Estimates, from a fitted model

# ML-estimated band-gap energy [eV]; ML-estimated thermal conductivity [W m⁻¹ K⁻¹]; ML-estimated Debye temperature [kelvin]
VCu2O2(PO4): 2.14 2.11 398
Cs2FeHgCl6: 2.49 0.56 164
cesium hexafluorostannate: 7.80 1.68 174
K4Cd(GeSe3)2 (C2): 2.40 0.65 178
copper nickel tin sulfide: 1.22 2.79 293
Al2Hg0.9Zn0.1Se4: 2.47 1.29 223
CsBr0.79I0.21: 6.54 0.76 140
As2K2Si: 1.57 1.75 202
CdS0.5Te0.5: 1.66 2.93 178
Sr2CaSO6 (No. 87): 5.56 2.28 468
RbHgCl3: 3.45 0.84 162
AgGa0.25Al0.75S2: 3.12 0.65 269
Lu4Hf3O12: 5.44 2.47 419
Ba0.48Sr1.52ZnWO6: 3.62 2.19 366
In2NaTlSe4: 1.80 0.58 174
LaBiO4: 2.38 3.14 338
Sr2Te3O8: 3.81 1.65 256
Ba5Al2Se8: 3.01 0.86 201
Ga0.46In0.54P: 1.90 16.8 354
Yb5S3P3 (Pmm2): 1.08 2.39 257
Ba3AlSb2.91Sn0.09: 0.79 0.78 182
Y4PClO8: 5.84 2.32 462
Zr2Te4Br2Se11: 1.19 0.81 172
BaCdSe4Ge (No. 40): 2.57 0.77 185
ZrAg2Se3 (Cmce): 0.97 0.433 173
Ge0.1Sn0.9Bi2Te4: 0.19 0.69 151
DyLa2ClO4: 4.99 2.87 326
Ca2ScAsSe6: 1.37 0.91 231
Rb3As0.75P0.25: 0.70 0.56 137
Sr3P2Se8: 2.29 0.96 208
Na2SiAs2 (No. 72): 1.52 2.23 243
CsBiTe1.62Se0.38: 0.46 0.400 140